a-ZrO₂ with a Pd₃V overlayer by ML-r2SCAN (remark: a learned potential made the glass; this method failed a lab check) → effective work function 4.47 eV
a-ZrO₂ with a BeLa overlayer by ML-r2SCAN (remark: a learned potential made the glass; this method failed a lab check) → effective work function 3.57 eV